Estimates from a network trained on simulations for known or invented materials (not simulated directly)

crystal  theory  remark  electron barrier [eV]
ZnSiAs₂(100) (I4̄2d) contacted by NbP(001) (I4₁md)  ML-r²SCAN+rVV10 with HSE06 band edges  this method failed a lab check  1.35
P63/mmc Co(0001) on I-42d CuGaSe2(103), fit 2  ML-r²SCAN+rVV10 with HSE06 band edges  this method failed a lab check  0.58